Estimated by a model fitted to DFT

2H-MoS2, Mg on Mo's site next to interstitial O
functional: ML-estimated HSE06
pair binding energy (Mg_Mo(-3) + O_i(0) → Mg_Mo–O_i(-3)): 0.15 eV

monoclinic ZrO2, first-neighbour pair formed by P on the Zr sublattice and one Na atom in an interstitial position
functional: estimated HSE06
stabilization energy of the pair in P_Zr(-3) + Na_i(+1) → P_Zr–Na_i(-2): 1.56 eV

bixbyite In2O3, Cu_i-O_i complex
functional: ML-predicted HSE06
stabilization energy of the pair in Cu_i(+2) + O_i(+1) → Cu_i–O_i(+3): -0.23 eV

low quartz (SiO2), interstitial lithium paired with an extra, interstitial oxygen atom
functional: surrogate HSE06
binding energy (positive if they attract) (Fermi level at the valence band's top): -0.88 eV

zinc-blende GaAs (F-43m), S on the As sublattice immediately neighbouring F occupying one As site
functional: surrogate HSE06
binding energy (positive if they attract) (F_As(-2) + S_As(+1) → F_As–S_As(-1)): 1.06 eV

fluorite CaF2, P_Ca-F_i pair
functional: ML-predicted HSE06
binding energy (positive if they attract) (P_Ca(+1) + F_i(-1) → P_Ca–F_i(0)): 1.33 eV

c-silicon, carbon at a substitutional site next to vanadium in an interstitial position
functional: ML-predicted HSE06
E_b for (C_{Si}-vanadiumᵢ)⁰ from C_{Si}⁰ + vanadiumᵢ⁰ (positive if bound): 0.26 eV

cubic GaSb, Be_Ga-Br_Sb complex
functional: ML-HSE06
equilibrium binding energy at the valence band's top: 0.63 eV

wurtzite GaN, first-neighbour pair formed by the As_N substitutional defect and Na occupying one Ga site
functional: ML-estimated HSE06
binding energy for As_N(0) + Na_Ga(0) → As_N–Na_Ga(0): 1.5 eV

C-type Y2O3, 1NN complex of the Mn-on-Y substitution with Fe substituting for Y
functional: surrogate HSE06
binding energy (positive if they attract) (Fe_Y(-1) + Mn_Y(-1) → Fe_Y–Mn_Y(-2)): 0.04 eV

hexagonal La2O3, Sr substituting for La and Ca substituting for La on neighbouring sites
functional: estimated HSE06
energy lowering upon pairing, Ca_La(-1) + Sr_La(-1) → Ca_La–Sr_La(-2): -0.05 eV

monoclinic HfO2 (P21/c), Be_Hf-S_O pair
functional: estimated HSE06
binding energy for E_F pinned at the host's own trapped hole's level: 3.61 eV

θ-Al2O3, extra Co atom between lattice sites paired with one Si atom in place of a host Al atom at nearest-neighbour distance
functional: surrogate HSE06
pair binding energy (Si_Al(+1) + Co_i(+2) → Si_Al–Co_i(+3)): -1.14 eV

β-Ga2O3, complex of a barium atom occupying a gallium site and zirconium substituting for gallium
functional: surrogate HSE06
binding energy for Ba_Ga(+1) + Zr_Ga(+1) → Ba_Ga–Zr_Ga(+2): -0.04 eV

cubic diamond (C), N occupying one C site directly beside an extra Li atom between lattice sites
functional: surrogate HSE06
association energy for N_C(0) + Li_i(+1) → N_C–Li_i(+1): 1.38 eV

4H-SiC, complex of an In_Si substitution and N at a C site
functional: ML-HSE06
energy released by the reaction In_Si(-1) + N_C(+1) → In_Si–N_C(0): 1.14 eV

zinc-blende SiGe (F-43m), Mg on Ge's site next to vanadium (V, which isn't a vacancy) on Si's site, an ordered alloy
functional: ML-estimated HSE06 hybrid DFT
binding energy E_b (Mg_{Ge}^2- + vanadium_{Si}^+ → (Mg_{Ge}-vanadium_{Si})^-, > 0 is attractive): 1.14 eV

Hf0.5Zr0.5O2 in hafnia's polar orthorhombic form, with Hf and Zr in alternate (001) planes, single O interstitial with N on the O sublattice as its nearest neighbour
functional: estimated HSE06
association energy for N_O(-1) + O_i(-2) → N_O–O_i(-3): -0.02 eV

Ge-I, N on Ge's site next to interstitial Li
functional: surrogate HSE06
binding energy (positive if they attract) (Fermi level at the valence band's top): 0.3 eV

wurtzite AlN (P63mc), nearest-neighbor pair of Nb on the Al site and a B_Al substitution
functional: ML-predicted HSE06
fixed-charge binding energy for B_Al(0) + Nb_Al(+2) → B_Al–Nb_Al(+2): 0.29 eV

tetragonal SrTiO3, substitutional B on the Sr site and C substituting for O side by side
functional: ML-HSE06
pair binding energy (B_Sr(+1) + C_O(0) → B_Sr–C_O(+1)): 1.57 eV

tungstenite (WS2) (P63/mmc), La on W's site next to Zr on W's site
functional: surrogate HSE06
binding energy (positive if they attract) (Fermi level at mid-gap): 0.16 eV

c-BN, first-neighbour pair formed by the Sb_B substitutional defect and the C_N substitutional defect
functional: estimated HSE06
E_B (neutral): 4.57 eV

wurtzite BeO, C-on-O substitution in the first coordination shell of F at an interstitial site
functional: estimated HSE06
binding energy for E_F pinned at the valence band's top: 2.31 eV

MgO (Fm-3m), B-on-Mg substitution as a nearest neighbour of an interstitial Mn atom
functional: ML-HSE06
energy lowering upon pairing, B_Mg(+1) + Mn_i(+1) → B_Mg–Mn_i(+2): 1.64 eV

α-quartz GeO2 (P3121), N on O's site next to interstitial F
functional: estimated HSE06
binding energy (positive if they attract) (N_O(-1) + F_i(-1) → N_O–F_i(-2)): -0.71 eV

HfSiO4 (I41/amd), Zn_Hf substitutional defect in the first coordination shell of Al on the Si sublattice
functional: ML-predicted HSE06
binding energy (positive if they attract) (Al_Si(0) + Zn_Hf(0) → Al_Si–Zn_Hf(0)): 0.84 eV

rhombohedral perovskite LaAlO3, nearest-neighbour configuration of the Ga_O substitutional defect and the V_O defect
functional: ML-predicted HSE06
complex binding energy, Ga_O(0) + v_O(+2) → Ga_O–v_O(+2): 1.16 eV

cubic Sc2O3 (Ia-3), nearest-neighbour configuration of a single Na interstitial and an interstitial H atom
functional: ML-estimated HSE06
binding energy (positive if they attract) (Fermi level at mid-gap): -0.11 eV

zinc-blende CdTe, 1NN complex of the Cd vacancy with the La_Cd substitutional defect
functional: ML-estimated HSE06
energy gain upon La_Cd(+1) + v_Cd(0) → La_Cd–v_Cd(+1): 0.38 eV

wurtzite ZnO, Co_i-Li_i pair
functional: estimated HSE06
binding energy for all-neutral constituents: -0.4 eV

InGaZnO4 (P2/m), substitutional S on the O site directly beside one Si atom in place of a host Ga atom, an ordered alloy
functional: estimated HSE06
energy lowering upon pairing, S_O(+2) + Si_Ga(+1) → S_O–Si_Ga(+3): -0.95 eV